## CaBiS2Br (C2/m)
ML-r²SCAN+rVV10 results
E$_{f}$: -1.42 eV per atom

## CaTi4O9 (P4/n)
ML-DFT (r2SCAN) results
E$_{f}$: -3.27 eV per atom